Neural-network predictions for real and hypothetical materials

We ran ML-DFT-r2SCAN on Mg<sub>5</sub>ZnAg<sub>6</sub>Sn<sub>2</sub>Au<sub>9</sub> (space group P-6m2) and found that its shear modulus is 26 GPa.